Estimates for ideal, clean interfaces

According to ML-estimated r2SCAN+rVV10, CsCl-type TmTl (111) on top of B2 ErMg (111) has a W<sub>sep</sub> of 2.61 J/m2.
According to ML-estimated r2SCAN+rVV10, rock-salt LiI (110) on top of stannite Cu<sub>2</sub>CdGeTe<sub>4</sub> (110) has a W<sub>sep</sub> of 0.45 J/m2.
According to ML-estimated r2SCAN+rVV10, cubic Ir (110) on top of hexagonal LaCu<sub>2</sub> (10-11) has a W<sub>sep</sub> of 4.26 J/m2.
According to ML-estimated r2SCAN+rVV10, Zn(0001) on C-ended Ti3AlC(111) (antiperovskite structure) (remark: this method has passed no lab check, and failed one on pairs that react) has a W<sub>sep</sub> of 2.16 J/m2.